Q: What does ML-r2SCAN with HSE06 band edges give for an oxygen monovacancy in Ra2MgC6O6N6 in R-3 (remark: further charges may be stable)?
A: The (1+/0) CTL above the VBM is 2.2 eV.

Q: What does ML-r2SCAN give for LiCl (lithium chloride) in I4/mmm?
A: The optical permittivity ε_opt is 2.8.

Q: What does ML-r2SCAN give for As2Pb2Br2N2O13 in P-1?
A: The optical permittivity ε_opt is 3.4.

Q: What does ML-r2SCAN give for the (311) Mg2NiPt surface in Fm-3m?
A: The workfunction is 3.8 eV.

Q: What does ML-r2SCAN+rVV10 give for the (001) SrLuCuSe2S surface in Cmcm (from the bulk band edges)?
A: The VBM depth below vacuum is 4.7 eV.

Q: What does ML-r2SCAN+rVV10 with HSE06 band edges give for a Pb(001) coating on NaCl(001)?
A: The electron barrier height is 2.9 eV.

Task: estimate the ML-r2SCAN+rVV10 result for Y4LiS2 in Cmcm.
Answer: formation energy -1.3 eV/atom

Q: What does ML-HSE06 + SOC give for the AlAsSb (56.25% Sb)/GaAs heterojunction, (001) orientation, at the in-plane lattice constant of InP (remark: this method failed a lab check)?
A: The CBO (second layer − the first layer) is -0.6 eV.

Q: What does ML-r2SCAN with HSE06 band edges give for CaBi2 deposited on N-terminated diamond(100) (remark: this method failed a lab check)?
A: The electron barrier height is 3.3 eV.

Q: What does ML-r2SCAN on a learned potential's paths give for interstitial strontium diffusion in SrZrO3 (strontium zirconium oxide) in Pm-3m (ion charge: 2, path: the easiest)?
A: The activation energy for migration is 1.1 eV.

Task: estimate the ML-r2SCAN result for a dilute Ba impurity in fcc germanium.
Answer: enthalpy of dissolution of the solute from its elemental form 1.9 eV

Q: What does ML-r2SCAN give for the (-113) Ca2MgV2O8·2H2O surface in P-1?
A: The surface energy σ is 0.6 J m⁻².

Q: What does ML-r2SCAN+rVV10 with HSE06 band edges give for the trigonal MgBr2(0001)/hexagonal Na3As(0001) heterointerface?
A: The VBO (film − the substrate) is -5.0 eV.

Task: estimate the ML-r2SCAN+rVV10 result for CeAg3Cl7 in Cm.
Answer: effective hole mass 4 mₑ

Task: estimate the ML-r2SCAN result for the La impurity in Ag at T = 550 K.
Answer: segregation free energy at grain boundaries (ΔF_seg) -0.9 eV

Q: What does ML-r2SCAN with HSE06 band edges give for Pt3Zn deposited on Si(111), with segregated As (remark: this method failed a lab check)?
A: The electron barrier height is 0.6 eV.

Task: estimate the ML-r2SCAN result for amorphous 37Al2O3–52.1SnO2–11GeO2 (mol%) (remark: a learned potential made the glass).
Answer: static dielectric constant 11

Task: estimate the ML-r2SCANh result for CaCdTi2O6 in P42mc.
Answer: static dielectric constant 129

Q: What does ML-r2SCAN+rVV10 give for the (001) AgGa2PTe2 surface in I-4m2?
A: The VBM depth below vacuum is 4.5 eV.

Task: estimate the ML-HSE06 result for a cobalt-on-zinc substitution in ordered Cd0.125Zn0.875Se in F-43m (remark: further charges may be stable).
Answer: (0/1-) CTL above the VBM 2.2 eV

Q: What does ML-HSE06 give for a scandium-on-silicon substitution in Cu2MgSiTe3S in Cm (remark: further charges may be stable)?
A: The (0/1-) CTL above the VBM is 0.1 eV.

Task: estimate the ML-r2SCAN with HSE06 band edges result for Mo3Ga deposited on AlGaAs2(001) (remark: this method failed a lab check).
Answer: electron barrier height 0.9 eV

Task: estimate the ML-r2SCAN+rVV10 result for amorphous B73La27 oxide (remark: a learned potential made the glass).
Answer: energy of formation -3.0 eV/atom

Q: What does ML-HSE06 + SOC give for the GaAs/InAlP (37.5% In) heterojunction, (001) orientation, at the in-plane lattice constant of GaAs0.5625P0.4375 (remark: this method failed a lab check)?
A: The VBO (first layer − the second layer) is 0.9 eV.

Task: estimate the ML-r2SCAN with HSE06 band edges result for a niobium-on-titanium substitution in CaSm2TiO6 in R3 (in the growth limit that most favours this defect) (remark: further charges may be stable).
Answer: midgap formation energy -0.6 eV

Task: estimate the ML-r2SCAN result for amorphous Si62Zr29P9 oxide (remark: a learned potential made the glass).
Answer: static dielectric constant 6.7

Task: estimate the ML-r2SCAN+rVV10 result for the (102) facet of GeBr2 (germanium dibromide) in Pnma.
Answer: surface energy σ 0.2 J m⁻²

Q: What does ML-r2SCAN+rVV10 give for GaTiSbO6 in Pbcn?
A: The shear modulus is 109 GPa.

Task: estimate the ML-r2SCAN result for V5Si3 deposited on ZnO(0001).
Answer: interface energy per unit area 0.3 J m⁻²

Q: What does ML-r2SCAN give for Hf3V8Mo in P3m1?
A: The formation energy is 0.0 eV/atom.

Q: What does ML-r2SCAN+D3 give for amorphous Si49Ga13Te38 (remark: a learned potential made the glass)?
A: The predicted band gap Eg excluding band-tail states is 1.3 eV.

Q: What does ML-r2SCAN+rVV10 give for the Mg2Ga2Se5 bilayer (remark: this method failed a lab check)?
A: The interfacial work of separation is 0.25 J m⁻².